Surrogate-model predictions for known or invented materials.

ML-DFT-r2SCAN gives largely disordered CaCd on amorphous Al2O3 (remark: a learned potential made the glass; this method failed a lab check) a metal gate effective work function of 3.27 eV.
ML-DFT-r2SCAN gives largely disordered ZrBe on amorphous HfO2 (remark: a learned potential made the glass; this method failed a lab check) a metal gate effective work function of 3.56 eV.
ML-DFT-r2SCAN predicts that largely disordered HfSr on a-HfO₂ (remark: a learned potential made the glass; this method failed a lab check) has a metal gate effective work function of 3.30 eV.
ML-DFT-r2SCAN predicts that CrPt on a-SiO₂ (remark: a learned potential made the glass; this method failed a lab check) has a metal gate effective work function of 4.50 eV.
ML-DFT-r2SCAN predicts that crystalline WZrC₂ on a-HfO₂ (remark: a learned potential made the glass; this method failed a lab check) has a metal gate effective work function of 4.00 eV.
ML-DFT-r2SCAN predicts that largely disordered Zr3Ca on amorphous ZrO2 with 4.5 O/nm² between them (remark: a learned potential made the glass; this method failed a lab check) has a metal gate effective work function of 3.48 eV.
ML-DFT-r2SCAN gives largely disordered BaPt on a-ZrO₂, with 2 O/nm² at the interface (remark: a learned potential made the glass; this method failed a lab check) a metal gate effective work function of 3.53 eV.
ML-DFT-r2SCAN gives NbZr on a-Al₂O₃ (remark: a learned potential made the glass; this method failed a lab check) a metal gate effective work function of 3.74 eV.
ML-DFT-r2SCAN predicts that W₃Ga on a-SiO₂ (remark: a learned potential made the glass; this method failed a lab check) has a metal gate effective work function of 4.31 eV.
ML-DFT-r2SCAN gives WNi on a-HfO₂ (remark: a learned potential made the glass; this method failed a lab check) a metal gate effective work function of 4.13 eV.
ML-DFT-r2SCAN gives WSi₃ on a-Al₂O₃ (remark: a learned potential made the glass; this method failed a lab check) a metal gate effective work function of 4.19 eV.
ML-DFT-r2SCAN gives crystalline W₃MoC₄ on a-Al₂O₃, with 7 O/nm² at the interface (remark: a learned potential made the glass; this method failed a lab check) a metal gate effective work function of 4.92 eV.
ML-DFT-r2SCAN predicts that Hf₃Bi on a-ZrO₂ (remark: a learned potential made the glass; this method failed a lab check) has a metal gate effective work function of 3.64 eV.
ML-DFT-r2SCAN predicts that CdV on a-Al₂O₃, with 2 O/nm² at the interface (remark: a learned potential made the glass; this method failed a lab check) has a metal gate effective work function of 4.13 eV.
ML-DFT-r2SCAN predicts that Co₃Au on a-ZrO₂ (remark: a learned potential made the glass; this method failed a lab check) has a metal gate effective work function of 4.48 eV.
ML-DFT-r2SCAN predicts that crystalline WCa on a-HfO₂ (remark: a learned potential made the glass; this method failed a lab check) has a metal gate effective work function of 3.34 eV.
ML-DFT-r2SCAN predicts that Nb₃W on a-SiO₂ (remark: a learned potential made the glass; this method failed a lab check) has a metal gate effective work function of 3.95 eV.
ML-DFT-r2SCAN gives crystalline IrN on amorphous HfSiO4 with 2 O/nm² between them (remark: a learned potential made the glass; this method failed a lab check) a metal gate effective work function of 5.33 eV.
ML-DFT-r2SCAN predicts that LaSb on a-HfO₂ (remark: a learned potential made the glass; this method failed a lab check) has a metal gate effective work function of 3.37 eV.
ML-DFT-r2SCAN predicts that crystalline Hf₃Al on a-Al₂O₃, with 7 O/nm² at the interface (remark: a learned potential made the glass; this method failed a lab check) has a metal gate effective work function of 3.44 eV.
ML-DFT-r2SCAN predicts that La₃Ni on a-HfSiO₄ (remark: a learned potential made the glass; this method failed a lab check) has a metal gate effective work function of 3.70 eV.
ML-DFT-r2SCAN predicts that CaPb on a-ZrO₂ (remark: a learned potential made the glass; this method failed a lab check) has a metal gate effective work function of 3.55 eV.
ML-DFT-r2SCAN predicts that crystalline Tl₃V on a-ZrO₂, with 2 O/nm² at the interface (remark: a learned potential made the glass; this method failed a lab check) has a metal gate effective work function of 4.13 eV.
ML-DFT-r2SCAN predicts that crystalline W3Pt on amorphous ZrO2 (remark: a learned potential made the glass; this method failed a lab check) has a metal gate effective work function of 4.16 eV.
ML-DFT-r2SCAN gives AuZn on a-ZrO₂ (remark: a learned potential made the glass; this method failed a lab check) a metal gate effective work function of 4.09 eV.
ML-DFT-r2SCAN gives SnSr on amorphous HfO2 with 2 O/nm² between them (remark: a learned potential made the glass; this method failed a lab check) a metal gate effective work function of 3.53 eV.
ML-DFT-r2SCAN gives Bi₃Co on a-HfO₂ (remark: a learned potential made the glass; this method failed a lab check) a metal gate effective work function of 4.39 eV.
ML-DFT-r2SCAN predicts that Y₃Ga on a-Al₂O₃ (remark: a learned potential made the glass; this method failed a lab check) has a metal gate effective work function of 3.38 eV.
ML-DFT-r2SCAN gives crystalline Ni₃Mo on a-SiO₂ (remark: a learned potential made the glass; this method failed a lab check) a metal gate effective work function of 4.48 eV.
ML-DFT-r2SCAN predicts that crystalline Pd3WC4 on amorphous Al2O3 (remark: a learned potential made the glass; this method failed a lab check) has a metal gate effective work function of 4.53 eV.
ML-DFT-r2SCAN predicts that PbSr₃ on a-ZrO₂ (remark: a learned potential made the glass; this method failed a lab check) has a metal gate effective work function of 3.50 eV.
ML-DFT-r2SCAN predicts that largely disordered Pb₃Si on a-ZrO₂ (remark: a learned potential made the glass; this method failed a lab check) has a metal gate effective work function of 4.05 eV.